Approximate values from a learned model for real and hypothetical materials (not calculations)

Formula; Symmetry; Case; Functional; Remark; Donor level (+/0) above E_v [eV]
monoclinic Ag2Ga2Se3O; C2; Ga_Ag center; ML-r2SCAN with HSE06 band edges; further charges may be stable; 1.1